Surrogate-model predictions (not calculations).

rhombohedral RbHoS2(10-14)/trigonal CaI2(0001) / ML-r2SCAN+rVV10 with HSE06 band edges (remark: 4f levels left out) / valence offset (film less substrate): 1.81 eV
Pnma BaBr2(001) on Pca21 HfO2(210) / ML-r2SCAN+rVV10 with HSE06 band edges / valence offset (film less substrate): 0.63 eV
monoclinic InGa3N4(010) [wurtzite (11-20)]/cubic LiZnP(110) / ML-r2SCAN+rVV10 with HSE06 band edges / valence offset (film less substrate): -1.28 eV
monoclinic HfO2(10-1)/cubic ScN(100) / ML-r2SCAN+rVV10 with HSE06 band edges / valence offset (film less substrate): -2.38 eV